# Estimates from a network trained on simulations for known or invented materials

At the ML-r2SCAN level, Sc2Ti2CuRuPt (I-42m) shows a solar-weighted absorptance of an optically thick sample of 43.8 %.
According to ML-r2SCAN, BaMoRuP2 (P6mm) has a σ_abs/V for a small spherical nanoparticle in water at λ = 700–1350 nm of 6.15 μm²/μm³.